ML-r2SCAN+rVV10 gives triclinic C10H11N3O5 [P-1] an enthalpy of formation of -0.29 eV/atom. ML-r2SCAN gives orthorhombic Sc3Co11CuNi2B6 [Cmc21] an enthalpy of formation of -0.34 eV/atom. ML-r2SCAN gives rhombohedral K4MgTi3S8 [R-3m] an enthalpy of formation of -1.59 eV/atom. ML-r2SCAN gives orthorhombic In6Ga3Mo3O7F20 [Cmmm] an enthalpy of formation of -2.46 eV/atom.